Formula; Symmetry; System; Method; Remark; (0/1−) acceptor level above the valence band [eV]
BeO6; I41md; point defect N_O; ML-r2SCAN with HSE06 band edges; further charges may be stable; 2.28
Cu6SnWS8; F-43m; Fe on Sn's site; ML-r2SCAN with HSE06 band edges; further charges may be stable; 0.67
CdPd(CN)6; Fm-3m; point defect Cd_N; ML-r2SCAN with HSE06 band edges; further charges may be stable; 4.00
BiIn2GaS6; P21/m; Zr on Ga's site; ML-HSE06; further charges may be stable; 2.50
YPO4; I41/amd; point defect Al_O; ML-HSE06; further charges may be stable; 5.02
Ga2GeTe; I-42d; point defect Mg_Ga; ML-r2SCAN+rVV10 with HSE06 band edges; further charges may be stable; 0.08
Ca4Sb2O; I4/mmm; point defect Se_O; ML-r2SCAN+rVV10 with HSE06 band edges; further charges may be stable; 1.96
wolframite InNbO4; -; point defect Nb_i; ML-r2SCAN with HSE06 band edges; further charges may be stable; 4.20
RbSb2; C2/m; Ge on Sb's site; ML-HSE06; further charges may be stable; 0.16
Y2O3; Ia-3; point defect Mg_Y; ML-PBE0; further charges may be stable; 1.47
Sr2Ge; P-3m1; point defect Ho_Sr; ML-DD-RSH-CAM; "further charges may be stable; 4f levels left out"; 0.91
Na2NpI6; R-3; point defect Te_I; ML-HSE06; further charges may be stable; 1.45
Ba3Si2As4; C2/c; point defect In_As; ML-r2SCAN+rVV10 with HSE06 band edges; further charges may be stable; 1.04
CaZn3S4; Pmn21; Y on Zn's site; ML-r2SCAN with HSE06 band edges; further charges may be stable; 3.39
Zn(N3)2; C2; point defect Mg_N; ML-HSE06; further charges may be stable; 3.45
ZnO; P63mc; point defect Fe_Zn; ML-HSE06; further charges may be stable; 3.26
PtSiSb; Pbca; point defect O_Sb; ML-r2SCAN with HSE06 band edges; further charges may be stable; 0.11
Cu2MgSnTe4; I-42m; point defect N_Te; ML-r2SCAN+rVV10 with HSE06 band edges; further charges may be stable; 0.03
CaZnSi2O6; C2/c; point defect Al_Zn; ML-r2SCAN with HSE06 band edges; further charges may be stable; 5.85
Fe2Ga2Hf2O9; Pbcn; O vacancy; ML-HSE06; further charges may be stable; 2.80
NbI2Cl2; Immm; point defect Te_Cl; ML-HSE06; further charges may be stable; 1.22
NaBa7Bi3Te3; R3; N on Te's site; ML-r2SCAN+rVV10 with HSE06 band edges; further charges may be stable; 0.63
SrCu2Se2; I4/mmm; point defect Zn_Cu; ML-HSE06; further charges may be stable; 1.53
Ba3W2O9; R-3c; point defect K_Ba; ML-r2SCAN with HSE06 band edges; further charges may be stable; 1.07
PtO2N2; R-3m; point defect Cl_O; ML-HSE06; further charges may be stable; 2.78
Ca4AlCr3H20; C2/c; point defect Va_H; ML-HSE06; further charges may be stable; 3.35
Zn3BeTe4; P2; point defect Te_Zn; ML-r2SCAN+rVV10 with HSE06 band edges; further charges may be stable; 1.40
Mg2HfO4; C2/m; Li on Mg's site; ML-HSE06; further charges may be stable; 0.78
SrAs; P-62m; point defect S_As; ML-r2SCAN+rVV10 with HSE06 band edges; further charges may be stable; 0.16
TlTaO4; C2/c; point defect Cl_O; ML-r2SCAN with HSE06 band edges; further charges may be stable; 2.80
AgZnGaS3; I-42d; N on S's site; ML-r2SCAN with HSE06 band edges; further charges may be stable; 0.59
TlVO(SO4)2; P212121; point defect Si_V; ML-r2SCAN with HSE06 band edges; further charges may be stable; 1.66